Compound; Symmetry; Case; Method; Remark; Result
HfAg2F8; P-3m1; -; ML-DFT-r2SCAN; without LO-TO splitting; top optical phonon 592 cm⁻¹
P4/nmm PrSF(001)/I-42d MgGeP2(001) junction, coincidence cell 2; -; -; ML-r2SCAN+rVV10 with HSE06 band edges; 4f levels left out; valence offset (film less substrate) -1.5 eV
MgRb6Br2Cl6; C222_1; -; ML-DFT-r2SCAN; -; electronic permittivity by r2SCAN 2.3
MnZn2F6; R-3c; -; ML-r2SCAN+U and HSE06; -; static permittivity 8
AlSb2; Cmc2_1; (010) face, from the bulk band edges; ML-DFT-HSE06; -; ionization potential 4.9 eV
SrPuO8Te2; I4/mcm; -; ML-r2SCAN+rVV10; -; hole mass 9 m_e
RbGe2SiP3; Pmc2_1; S substitutional on P; ML-DFT-HSE06; further charges may be stable; transition level above valence band (0/-1) 1.5 eV
Sr2BaF6; I4/mmm; K substitutional on Ba, in the growth that favours it most; ML-r2SCAN with HSE06 band edges; further charges may be stable; formation energy with Fermi level in mid gap -1.6 eV
FeGe7; P-1; -; ML-DFT-r2SCAN; -; energy of formation 0.1 eV per atom
InAs/In0.4375Ga0.5625As0.75Sb0.25 on InAs(001); -; -; ML-HSE06 + spin-orbit coupling; this method failed a lab check; electron barrier from the first layer into the second 0.2 eV
Cu4BaS4; I4/m; (100) face; ML-DFT-r2SCAN; -; adsorption energy of H by r2SCAN -0.2 eV
BeZn2Ni4B3W2; Amm2; (010) face; ML-DFT-r2SCAN; -; surface energy 2.2 J/m²
NdBa2SbO6; R-3; -; ML-DFT-r2SCAN; -; hole mass 3.1 m_e
AlGa15Ca8O32; Pm; Be substitutional on Ca; an ML model of the study of a defect (r2SCAN, against HSE06's band edges, with one trapped carrier's self-interaction removed); further charges may be stable; defect's formation energy in mid-gap, under the growth that favours it 1.5 eV
InP/AlxGa1−xP (x = 0.0625) heterojunction (substrate: GaP(001)); -; -; ML-HSE06 + spin-orbit coupling; this method failed a lab check; electron barrier from the first layer into the second 0.5 eV
Sr2Ag2Al; C2/m; (13-1) surface; ML-DFT-r2SCAN; -; surface energy 0.6 J/m²
InMg8; C2/m; (130) face; ML-DFT-r2SCAN; -; work function 3.8 eV
SnZr3O; Cmcm; (001) face; ML-DFT-r2SCAN; -; work function 3.5 eV
Nb2C; P-3m1; (01-11) surface; ML-RPBE; -; adsorption energy of S by RPBE -3.2 eV
In0.0625Al0.125Ga0.8125N/AlxGa1−xN (x = 0.25) heterojunction (substrate: AlN(0001)); -; -; ML-HSE06 + spin-orbit coupling; this method failed a lab check; hole barrier from the first layer into the second 0.2 eV
Mo2SrO6; Pnma; neutral O vacancy, O-rich; ML-DFT-r2SCAN; -; defect formation energy 4.6 eV
amorphous SiO2/HfO2 with an oxide layer of 50% Ag and 50% Sr; -; -; ML-DFT-r2SCAN; "a learned potential made the glass; this method failed a lab check; the HfO2 is largely crystalline"; threshold shift -1.17 V
RbLiBr2; Cmcm; -; ML-r2SCAN+rVV10; -; bulk modulus 18 GPa
a-Al-Si-Y-O (cation ratio Al:Si:Y = 49:32:19); -; -; ML-r2SCAN+rVV10; a learned potential made the glass; formation energy -3.3 eV/atom